Sn2PdCu2 in #139 | ML-DFT-r2SCAN | B_0: 103 GPa
Tl4Ni3AgF24 in #59 | ML-DFT-r2SCAN | B_0: 39.6 GPa
LaGdMn2Si4 in P3m1 | ML-DFT-r2SCAN | B_0: 88 GPa
C13H12F3IN2 in #2 | ML-r2SCAN+rVV10 | B_0: 11.4 GPa
ordered Ca3Si0.125Ge0.875 in #123 | ML-DFT-r2SCAN | B_0: 32.0 GPa
ordered Fe2CoSi0.75Ge2.25 in #6 | ML-DFT-r2SCAN | B_0: 138 GPa
La2MoPt in #38 | ML-DFT-r2SCAN | B_0: 69 GPa
Sc2Y4O9 in #165 | ML-DFT-r2SCAN | B_0: 158 GPa